Q: What does ML-r2SCAN+U give for SnAs2O7 (space group P2, No. 3)?
A: The estimated gap slope with log volume is -4.77 eV.

Task: estimate the ML-r²SCAN result for Ni3Ca2Li4Ge3 (space group P21/m, No. 11).
Answer: rms Fermi velocity 4.31 ×10⁵ m/s

Q: What does ML-r²SCAN give for Pd3Ta2Eu (space group P4/mmm, No. 123)?
A: The formation energy with spin-orbit coupling is -0.35 eV/atom.

Q: What does ML-r²SCAN give for the (131) facet of Cu3NiLa (space group Cmmm, No. 65)?
A: The tensile surface stress averaged over directions is 1.19 N/m.